Surrogate-model predictions for known or invented materials (not calculations):

ML-r²SCAN+rVV10 run on Ba3Cl3P (Pmm2, no. 25) finished: hole mass = 1.95 m_e
ML-r²SCAN+rVV10 run on C8H4Br3N (P21/c, no. 14) finished: hole mass = 5.1 m_e
ML-r²SCAN+U run on Mn2Na2O7Si2 (P21/c, no. 14) finished: hole mass = 15.9 m_e
ML-r²SCAN+rVV10 run on AlBr3I3InZr (P-1, no. 2) finished: hole mass = 1.23 m_e
ML-r²SCAN+U+rVV10 run on I16In6MnV2 (Pbam, no. 55) finished: hole mass = 1.61 m_e
ML-r²SCAN, averaged at 300 K, over all directions run on F4SbTl (P21/c, no. 14) finished: mean hole mass = 2.76 mₑ
ML-r²SCAN+rVV10 run on ClCoS (P3m1, no. 156) finished: hole mass = 3.11 m_e
ML-r²SCAN+rVV10 run on HgK4N2 (R-3m, no. 166) finished: hole mass = 5.2 m_e
ML-r²SCAN run on PtAlNbO6 (Pnc2) finished: hole mass = 2.89 m_e
ML-r²SCAN+rVV10 run on MgAsO2Br (P21/m) finished: hole mass = 1.27 m_e
ML-r²SCAN run on F8H4MgNi (Fddd, no. 70) finished: hole mass = 20.3 m_e
ML-r²SCAN run on Ga2O7Sb2Tl2 (P-3m1, no. 164) finished: hole mass = 6.0 m_e
ML-HSE06 with spin-orbit coupling where it matters, averaged at 300 K, over all directions run on SrNd2Se4 (I-42d) finished: mean hole mass in HSE06 = 0.77 mₑ
ML-r²SCAN run on K2PtH4 (P4/mmm) finished: hole mass = 10.6 m_e
ML-r²SCAN+rVV10 run on Cs4ZnP2 (R-3m) finished: hole mass = 1.61 m_e
ML-r²SCAN run on LiO6TaTe (P42nm, no. 102) finished: hole mass = 2.41 m_e